Neural-network predictions for materials that may not exist.

| formula | symmetry | theory | elastic shear modulus [GPa] |
|---|---|---|---|
| trigonal Li₃Fr(SeS)(CO₃) | P3m1 | ML-r²SCAN | 10.7 |